ML estimates for known or invented materials (not calculations)

## MgInAlS4 (R3m)
ML-r²SCAN results
r2SCAN-calculated ε_inf: 4.91